1. manganese boride (Mn5B6) (Cmmm): ML-r2SCAN interband ε2 (1.25 eV) 29.1
2. YSc4Pt5 intermetallic (P4/mmm): ML-r2SCAN interband ε2 (1.25 eV) 12.7
3. LaZnGe (P63/mmc): ML-r2SCAN interband ε2 (1.25 eV) 25.1
4. Ca5Ge3C (P63/mcm): ML-r2SCAN interband ε2 (1.25 eV) 9.5